Crystal & Space group & Case & Functional & Remark & Result \\
\hline
monoclinic AcSr2SbO6 & P2_1/c & strontium diffusion via vacancies, ion charge: 2, path: the easiest & ML-HSE06 on a learned potential's paths & - & migration barrier 1.90 eV \\
a-B–Te–Se (12 at.% B, 7 at.% Te and 81 at.% Se) & - & - & ML-r2SCAN with HSE06's shift & a learned potential made the glass; this method failed a lab check & estimated Tauc gap 1.40 eV \\
triclinic TaPtBiO6 & P-1 & - & ML-r²SCAN & - & formation energy -1.79 eV per atom \\
triclinic RbH3P2O6 & P-1 & barium-for-rubidium substitution (BaRb), growth conditions most conducive to defect formation & ML-r2SCAN with HSE06 band edges & further charges may be stable & formation energy with Fermi level in mid gap 1.02 eV \\